Machine-learning estimates, not calculations

At the estimated r²SCAN+rVV10 level, P21/m Nb2Se3(10-1) on I-42m Zr3GeO8(001) (remark: this method failed a lab check: work of separation) shows a separation work of 0.42 J/m^2.
At the estimated r²SCAN+rVV10 level, P6222 NbGe2(10-11) on Pnma TlAgTe(100) (remark: this method failed a lab check: work of separation) shows a separation work of 0.99 J/m^2.
According to estimated r²SCAN+rVV10, Pm-3n Mo3Si(111) on P3121 BaZnO2(10-10) (remark: this method failed a lab check: work of separation) has a separation work of 2.49 J/m^2.
At the estimated r²SCAN+rVV10 level, hexagonal MoP (101̄1) covered by tetragonal NbIr (101) shows a separation work of 4.16 J/m^2.
At the estimated r²SCAN+rVV10 level, cubic Co₂MnSi (110) covered by cubic TaIr₃ (100) shows a separation work of 5.21 J/m^2.
At the estimated r²SCAN+rVV10 level, trigonal SiO₂ (101̄1) covered by cubic Ca₃SnO (110) shows a separation work of 2.78 J/m^2.
According to estimated r²SCAN+rVV10, Pm-3m YPt3(110) on I41/a BaAu2O4(110) (remark: this method failed a lab check: work of separation) has a separation work of 2.44 J/m^2.
At the estimated r²SCAN+rVV10 level, hexagonal ThNi₂ (101̄0) covered by hexagonal Os (101̄0) shows a separation work of 5.34 J/m^2.